Estimated by a model fitted to DFT

ML-r2SCAN predicts that Bi migration by the vacancy mechanism in SiC [F-43m] (3C, on C's site, paired with a vacancy of C, charge -1) has a migration barrier of 5.36 eV.

ML-predicted HSE06 gives As migration by the vacancy mechanism in HfO2 [Pca21] (polar orthorhombic, on O's site, paired with a vacancy of O, charge -1) a rate-limiting migration barrier of 3.12 eV.

ML-estimated HSE06 gives a nearest-neighbor pair of interstitial Cl and Hf in place of one Ga atom in wurtzite GaN [P63mc] a charge-conserving binding energy for Hf_Ga(+1) + Cl_i(+1) → Hf_Ga–Cl_i(+2) of -0.13 eV.

ML-predicted r2SCAN predicts that Hf in interstitial configuration carrying total charge +2 in CdTe [F-43m] (zinc-blende) has a long-range migration barrier of 1.3 eV.

ML-estimated HSE06 gives Zn occupying one Zr site paired with Ga substituting for Zr at nearest-neighbour distance in monoclinic ZrO2 a pair binding energy at total charge -1 of 0.94 eV.

ML-predicted HSE06 predicts that La on Al's site next to interstitial F in sapphire (Al2O3) has a pair binding energy (La_Al(0) + F_i(0) → La_Al–F_i(0)) of 0.81 eV.

ML-predicted HSE06 gives Sr on the In sublattice and P on the In sublattice on neighbouring sites in InGaZnO4 [P2/m] (an ordered alloy) (remark: shallow levels aren't counted) a charge transition level (+2/+1) below the conduction band minimum of 2.86 eV.

ML-HSE06 predicts that a complex of Li in place of one Ga atom and a Co atom at an interstitial site in zinc-blende GaAs has a defect-pair binding energy for Li_Ga(-1) + Co_i(+1) → Li_Ga–Co_i(0) of 0.8 eV.

ML-predicted HSE06 gives Sb in place of one Si atom beside a Ba atom occupying a Si site in α-quartz SiO2 (remark: shallow levels aren't counted) a E(+2/+1) − E_VBM of 0.54 eV.

ML-HSE06 gives the Cu_i defect directly beside Na at an interstitial site in silicon a binding energy (positive if they attract) (Cu_i(+1) + Na_i(+1) → Cu_i–Na_i(+2)) of -0.23 eV.

surrogate HSE06 predicts that Cl_O bound to a nearest-neighbour O vacancy [+3] in Sc2O3 (bixbyite) has a migration energy of 1.73 eV.

ML-estimated HSE06 gives Cl on O's site next to Ta on Si's site in zircon, ZrSiO4 a binding energy (positive if they attract) (Cl_O(+1) + Ta_Si(+1) → Cl_O–Ta_Si(+2)) of -0.13 eV.

surrogate HSE06 predicts that Se substituting for N and the Zr_Si substitutional defect on neighbouring sites in beta-Si3N4 [P63/m] has a binding energy (positive if they attract) (Se_N(+1) + Zr_Si(0) → Se_N–Zr_Si(+1)) of 0.04 eV.

estimated HSE06 gives Sn substituting for W and the Se_S substitutional defect side by side in bulk 2H-WS2 (remark: shallow levels aren't counted) a thermodynamic charge transition level (-1/-2) from the valence band of 0.58 eV.

ML-HSE06 gives the first-neighbour pair formed by Fe at an interstitial site and a single N atom replacing Al in wurtzite AlN a binding energy with pair and constituents neutral of 3.69 eV.

surrogate HSE06 gives a nearest-neighbor pair of a F interstitial and C at an Y site in C-type Y2O3 a binding energy of the pair in charge state -4 of -0.29 eV.

surrogate HSE06 gives a complex of the W-on-Zr substitution and Sb on the Hf sublattice at nearest-neighbour separation in HfZrO4 [Pc] (an ordered alloy) (remark: shallow levels aren't counted) a ε(-2/-4) referenced to the valence band edge of 5.13 eV.

surrogate HSE06 predicts that Cu at a site normally held by B and an extra Co atom between lattice sites on neighbouring sites in bulk hexagonal BN has a binding energy (positive if they attract) (Cu_B(-2) + Co_i(+1) → Cu_B–Co_i(-1)) of 3.28 eV.

ML-HSE06 gives Ti on the Ga sublattice in the first coordination shell of a single C interstitial in beta-Ga2O3 a pair binding energy at total charge +3 of -0.78 eV.

estimated r2SCAN gives vacancy-mediated gold diffusion in TiSi2 [Fddd] (C54, on Ti's site, paired with a vacancy of Ti) a rate-limiting migration barrier of 4.55 eV.

surrogate r2SCAN predicts that H migration by the interstitial mechanism in In2O3 [Ia-3] (bixbyite, charge +1) has a rate-limiting migration barrier of 0.87 eV.

ML-HSE06 gives a single Co interstitial as a nearest neighbour of Ga occupying one F site in fluorite CaF2 an energy gain upon Ga_F(+2) + Co_i(+2) → Ga_F–Co_i(+4) of -0.61 eV.

estimated HSE06 predicts that the Sc_Hf-Cl_i complex in hafnon, HfSiO4 has an association energy for Sc_Hf(-1) + Cl_i(+2) → Sc_Hf–Cl_i(+1) of 1.53 eV.

ML-predicted HSE06 predicts that Ga on Sn's site next to La on Sn's site in rutile SnO2 (remark: shallow levels aren't counted) has a transition level above valence band (-1/-2) of 1.61 eV.